# Learned estimates of DFT results for known or invented materials

Calculations on hexagonal SeB2 [#191] with ML-r²SCAN yield a bulk resistivity at room temperature of 13.5 uOhm cm. With ML-r²SCAN, we obtain for Mn2Fe3Ge [I41/amd] a ħω_p of 2.68 eV.